ML-r²SCAN+U gives TiCaTeO6 in No. 149 (evaluated at temperature T = 300 K) a phonon thermal conductivity κ_ph in grains of size 100 nm of 5.0 W/(m·K).